However they are worded, all statements below give machine-learned estimates of the named method's results, not calculations or measurements. Some random noise has been added.

If ML-estimated DFT (r2SCAN) is used for the Hf interstitial at the buried interface of VRh-covered Ge(001) (remark: an idealized interface), the resulting interface segregation energy (lowest-energy interface site minus semiconductor bulk site) is -3.50 eV.
For the best-site segregation energy for the a-Ti$_{0.8}$Si$_{0.2}$O$_2$/SiGe(001) interface with Al occupying one Si site (remark: an idealized interface; a learned potential made the glass), the ML-estimated DFT (r2SCAN) value is -1.03 eV.
The ML-estimated r2SCAN+rVV10 number for the film-substrate work of separation (including relaxation, with the impurity remaining on the surface where it is more stable) of the La(111)/HfC(001) (rock salt type) stack with an amount of B equivalent to 1 ML between the layers (remark: this method has passed no lab check, and failed one on pairs that react) is 2.5 J/m^2.
For V$_3$Sn on Si(111) with the C_i defect at the interface (remark: an idealized interface), the bulk-to-interface segregation energy expected from ML-estimated DFT (r2SCAN) is -2.6 eV.
Our ML-estimated DFT (r2SCAN) estimate of the dopant segregation energy (best interface site relative to the semiconductor interior, negative if the interface is preferred) for a substitutional C atom at the junction of a-Al$_{0.6}$Ti$_{0.4}$O$_{1.7}$ and Si(001) (remark: an idealized interface; a learned potential made the glass) is -1.36 eV.
Density functional theory with ML-estimated DFT (r2SCAN) puts the relaxed work of separation (cost per unit area of detaching the film, with the impurity on the more favourable face) for an interface holding N at 4.8 atoms per nm² between Ru(0001) and Si-terminated La$_2$SiO$_5$(010) (X1 oxyorthosilicate type) (remark: not checked against measurements) at 0.7 J/m^2.
Within ML-estimated DFT (r2SCAN), the best-site segregation energy for a substitutional Te atom at the Si(111) face beneath a layer of TiAl$_2$ (remark: an idealized interface) comes to about -1.7 eV.
Entry for a Mn interstitial defect next to a Na interstitial defect in zinc-blende SiGe (an ordered alloy): ML-estimated hybrid DFT (HSE06) association energy for neutral pair from neutral constituents (energy cost of separating the pair) = about 1.03 eV.
In the ML-estimated hybrid DFT (HSE06) description of the gold–carbon complex (Au_Al–C_O) in alpha-Al₂O₃, the binding energy (positive if they attract) (between neutral defects) is 1.9 eV.
With the ML-estimated r2SCAN+rVV10 functional, the relaxed separation energy per unit area for an interface holding 12.7 Mg atoms per square nanometre between W(110) and MgO(110) (rock salt type) (remark: this method failed a lab check: a work of adhesion's change between two substrates) works out to 1.90 J/m^2.
In this work, the incremental binding energy (separate cluster and interstitial minus the combined complex, all neutral) for diamond cubic Si (Fd-3m) containing an interstitial Cr atom attached to a vacant site bordered by four Ge in substitutional positions at the ML-estimated hybrid DFT (HSE06) level is about 2.78 eV.
